ML estimates for possibly hypothetical materials (not simulated directly)

* F2O3TeZn2 (space group Pnma): ML-HSE06 reflectance in the transparent region below the gap 0.085
* Ac8F32Fe3Mg (space group Cm): ML-r2SCAN+U+rVV10 and HSE06 reflectance in the transparent region below the gap 0.0445
* Be3Mn9O16 (space group P-4m2): ML-HSE06 reflectance in the transparent region below the gap 0.135
* BiI3 (bismuth iodide) (space group R-3): ML-HSE06 reflectance in the transparent region below the gap 0.177
* O3RhSb (space group R-3): ML-r2SCAN and r2SCAN+rVV10 reflectance in the transparent region below the gap 0.177
* Sr(OH)Br (strontium hydroxide bromide) (space group Pnma): ML-r2SCAN reflectance in the transparent region below the gap 0.068
* AsFeTe (space group Pbca): ML-HSE06 reflectance in the transparent region below the gap 0.399
* Fe2O12P2Sn2V (space group C2/c): ML-r2SCAN+U and HSE06 reflectance in the transparent region below the gap 0.111
* Al2AsP (space group I-42d): ML-r2SCAN reflectance in the transparent region below the gap 0.225
* HfNiO3 (space group R-3): ML-HSE06 reflectance in the transparent region below the gap 0.121
* zincospiroffite (O8Te3Zn2): ML-r2SCAN reflectance in the transparent region below the gap 0.114
* La2Mn2O7 (space group Fd-3m): ML-PBEsol+U reflectance in the transparent region below the gap 0.247
* CaTe3O8 (space group P42/m): ML-HSE06 reflectance in the transparent region below the gap 0.130
* MoN4Sc2 (space group Pmma): ML-r2SCAN reflectance in the transparent region below the gap 0.240
* O4Sc2Zn (space group Aea2): ML-HSE06 reflectance in the transparent region below the gap 0.107
* GeIrO6Sr (space group P-31c): ML-r2SCAN and HSE06 reflectance in the transparent region below the gap 0.145
* BeGa2Se4 (space group I-4): ML-r2SCAN and r2SCAN+rVV10 reflectance in the transparent region below the gap 0.197
* BaAu2GeTe3S (space group P1): ML-HSE06 reflectance in the transparent region below the gap 0.235
* BaSe3 (barium triselenide) (space group P-42_1m): ML-r2SCAN and r2SCAN+rVV10 reflectance in the transparent region below the gap 0.214
* In2O5Zn2 (space group R3m): ML-HSE06 reflectance in the transparent region below the gap 0.108
* Er2F2O5Sr3 (space group I4/mmm): ML-HSE06 reflectance in the transparent region below the gap 0.074
* Tm2Sn2O7 (thulium stannate) (space group Fd-3m): ML-r2SCAN reflectance in the transparent region below the gap 0.112
* Br7Nb3Sb (space group P3m1): ML-r2SCAN and r2SCAN+rVV10 reflectance in the transparent region below the gap 0.202
* FeLuO10TeTi3 (space group P-31c): ML-HSE06 reflectance in the transparent region below the gap 0.158